Rough figures, taken from calculations and perturbed at random

approximate hybrid DFT (HSE06) predicts that an indium–zirconium defect pair (InHf–ZrHf) in monoclinic hafnium oxide has a binding energy E$_b$ for $\mathrm{In_{Hf}}^{-}$ + $\mathrm{Zr_{Hf}}^{0}$ -> ($\mathrm{In_{Hf}}$–$\mathrm{Zr_{Hf}}$)$^{-}$ (energy released on pairing) of 0.34 eV.